# Machine-learning estimates for real and hypothetical materials

Calculations on K0.5Ag0.5TaO3/BiLuO3 on NdScO3(001) with an ML model of a dielectric-dependent hybrid+SOC (remark: this method failed a lab check) yield a ΔEv (K0.5Ag0.5TaO3 relative to BiLuO3) of -0.89 eV.

Calculations on NaNbO3/SrZrO3 on K0.5Na0.5NbO3(001) with an ML model of a dielectric-dependent hybrid+SOC (remark: this method failed a lab check) yield a ΔEv (NaNbO3 relative to SrZrO3) of 0.43 eV.

With an ML model of a dielectric-dependent hybrid+SOC, we obtain for the interface of PbTiO3 with LaGaO3 on a (001) La0.5Y0.5ScO3 substrate (remark: this method failed a lab check) a ΔEv (PbTiO3 relative to LaGaO3) of 1.14 eV.

Calculations on the interface of Pb0.5Ca0.5ZrO3 with La0.5Bi0.5In0.5Lu0.5O3 on a (001) La0.5Bi0.5In0.5Lu0.5O3 substrate with an ML model of a dielectric-dependent hybrid+SOC (remark: this method failed a lab check) yield a ΔEv (Ca0.5Pb0.5ZrO3 relative to La0.5Bi0.5In0.5Lu0.5O3) of 0.25 eV.

Calculations on the interface of NaSb0.75Ta0.25O3 with SrSnO3 on a (001) SrTiO3 substrate with an ML model of a dielectric-dependent hybrid+SOC (remark: this method failed a lab check) yield a ΔEv (NaTa0.25Sb0.75O3 relative to SrSnO3) of -0.04 eV.

With an ML model of a dielectric-dependent hybrid+SOC, we obtain for the interface of BaTi0.25Hf0.75O3 with CaGe0.25Ti0.75O3 on a (001) CaTiO3 substrate (remark: this method failed a lab check) a ΔEv (BaHf0.75Ti0.25O3 relative to CaTi0.75Ge0.25O3) of -0.03 eV.

With an ML model of a dielectric-dependent hybrid+SOC, we obtain for SrSnO3/Ba0.5Ca0.5HfO3 on Ca0.5Pb0.5HfO3(001) (remark: this method failed a lab check) a ΔEv (SrSnO3 relative to Ba0.5Ca0.5HfO3) of -0.18 eV.

With an ML model of a dielectric-dependent hybrid+SOC, we obtain for the interface of YSc0.5Al0.5O3 with KTaO3 on a (001) PrScO3 substrate (remark: this method failed a lab check) a ΔEv (YAl0.5Sc0.5O3 relative to KTaO3) of -0.07 eV.

Calculations on LaScO3/NaSbO3 on PbSnO3(001) with an ML model of a dielectric-dependent hybrid+SOC (remark: this method failed a lab check) yield a ΔEv (LaScO3 relative to NaSbO3) of 0.36 eV.

Calculations on the interface of Pb0.5Sr0.5SnO3 with Sr0.5Ba0.5HfO3 on a (001) NdScO3 substrate with an ML model of a dielectric-dependent hybrid+SOC (remark: this method failed a lab check) yield a ΔEv (Sr0.5Pb0.5SnO3 relative to Ba0.5Sr0.5HfO3) of 0.93 eV.

Calculations on the interface of Na0.5K0.5TaO3 with SrSnO3 on a (001) YInO3 substrate with an ML model of a dielectric-dependent hybrid+SOC (remark: this method failed a lab check) yield a ΔEv (K0.5Na0.5TaO3 relative to SrSnO3) of 0.49 eV.

Calculations on LaGaO3/PbSnO3 on BiIn0.75Lu0.25O3(001) with an ML model of a dielectric-dependent hybrid+SOC (remark: this method failed a lab check) yield a ΔEv (LaGaO3 relative to PbSnO3) of -0.44 eV.

Calculations on the interface of β-AlGa0.5In0.5O3 with β-Ga1.75In0.25O3 on a (−201) β-Ga2O3 substrate with an ML model of a dielectric-dependent hybrid+SOC (remark: this method failed a lab check) yield a ΔEv (β-AlIn0.5Ga0.5O3 relative to β-In0.25Ga1.75O3) of 0.08 eV.

Calculations on the interface of β-AlInO3 with β-Al0.75In0.5Ga0.75O3 on a (001) β-Al0.25Ga1.75O3 substrate with an ML model of a dielectric-dependent hybrid+SOC (remark: this method failed a lab check) yield a ΔEv (β-AlInO3 relative to β-Al0.75In0.5Ga0.75O3) of 0.03 eV.

Calculations on the interface of β-AlGaO3 with β-AlGa0.75In0.25O3 on a (010) β-Al0.75Ga1.25O3 substrate with an ML model of a dielectric-dependent hybrid+SOC (remark: this method failed a lab check) yield a ΔEv (β-AlGaO3 relative to β-AlIn0.25Ga0.75O3) of 0.06 eV.

With an ML model of a dielectric-dependent hybrid+SOC, we obtain for β-Ga2O3/β-Al1.5Ga0.5O3 on β-In0.25Ga1.75O3(001) (remark: this method failed a lab check) a ΔEv (β-Ga2O3 relative to β-Al1.5Ga0.5O3) of 0.28 eV.

Calculations on NaNbO3/SrSnO3 on BaZr0.75Sn0.25O3(001) with an ML model of a dielectric-dependent hybrid+SOC (remark: this method failed a lab check) yield a ΔEv (NaNbO3 relative to SrSnO3) of 0.84 eV.

Calculations on the interface of β-Al0.25In0.25Ga1.5O3 with β-Al0.75In0.5Ga0.75O3 on a (010) β-Al0.25In0.25Ga1.5O3 substrate with an ML model of a dielectric-dependent hybrid+SOC (remark: this method failed a lab check) yield a ΔEv (β-Al0.25In0.25Ga1.5O3 relative to β-Al0.75In0.5Ga0.75O3) of -0.01 eV.

With an ML model of a dielectric-dependent hybrid+SOC, we obtain for SrHfO3/LaScO3 on BaTiO3(001) (remark: this method failed a lab check) a ΔEv (SrHfO3 relative to LaScO3) of -0.56 eV.

Calculations on the interface of β-In0.5Al1.5O3 with β-In0.5Al0.5GaO3 on a (−201) β-Al1.25In0.5Ga0.25O3 substrate with an ML model of a dielectric-dependent hybrid+SOC (remark: this method failed a lab check) yield a ΔEv (β-Al1.5In0.5O3 relative to β-Al0.5In0.5GaO3) of -0.48 eV.

With an ML model of a dielectric-dependent hybrid+SOC, we obtain for the interface of AgNbO3 with Pb0.5Ca0.5ZrO3 on a (001) K0.5Ag0.5SbO3 substrate (remark: this method failed a lab check) a ΔEv (AgNbO3 relative to Ca0.5Pb0.5ZrO3) of -0.37 eV.

With an ML model of a dielectric-dependent hybrid+SOC, we obtain for Sr0.5Pb0.5Hf0.25Ti0.75O3/SrZr0.5Sn0.5O3 on SrTiO3(001) (remark: this method failed a lab check) a ΔEv (Sr0.5Pb0.5Hf0.25Ti0.75O3 relative to SrZr0.5Sn0.5O3) of 1.69 eV.

Calculations on LaAlO3/KTaO3 on SrTiO3(001) with an ML model of a dielectric-dependent hybrid+SOC (remark: this method failed a lab check) yield a ΔEv (LaAlO3 relative to KTaO3) of 0.24 eV.

Calculations on the interface of LaScO3 with Bi0.5Y0.5ScO3 on a (001) LSAT substrate with an ML model of a dielectric-dependent hybrid+SOC (remark: this method failed a lab check) yield a ΔEv (LaScO3 relative to Y0.5Bi0.5ScO3) of -0.98 eV.